ML-r²SCAN+rVV10 with HSE06 band edges predicts that the V(110)–LaAlO3(11−20) interface has a Schottky barrier Φ_n of 1.08 eV.
ML-r2SCAN predicts that BaO [Pm-3m] has a static ε_r of 63.7.
ML-r²SCAN+U, with HSE06's ε∞ gives FrVZn2NiP6O20 [C2/m] a static ε_r of 7.2.
ML-r2SCAN predicts that Hf4ZrN4 (hafnium zirconium nitride) [C2/m] has a bulk modulus B_0 of 233 GPa.